Surrogate-model predictions

ML-r2SCAN gives Hf interstitial migration in tetragonal tin(II) oxide (q=+2) a migration barrier of 1.38 eV. ML-predicted r2SCAN gives S interstitial migration in garnet Y₃Al₅O₁₂ (q=0) a migration barrier of 0.85 eV. ML-estimated r2SCAN gives I migration by the interstitial mechanism in TiO2 (I41/amd) (anatase, charge +3) a migration barrier of 1.32 eV. surrogate r2SCAN predicts that Sb interstitial migration in bulk 2H-moly disulfide (q=-1) has a migration barrier of 0.88 eV. ML-predicted r2SCAN predicts that Ni interstitial migration in 3C-carborundum (q=+1) has a migration barrier of 1.66 eV. estimated HSE06 predicts that Sr migration by the vacancy mechanism in GeO2 (P42/mnm) (rutile, on Ge's site, paired with a vacancy of Ge, charge -6) has a migration barrier of 2.58 eV. ML-r2SCAN predicts that Ca interstitial migration in zircon-type ZrSiO₄ (q=+2) has a migration barrier of 0.28 eV. ML-HSE06 predicts that the P–vacancy pair moving on the O sublattice in zircon-type hafnium(IV) silicate (q=-1) has a migration barrier of 4.08 eV.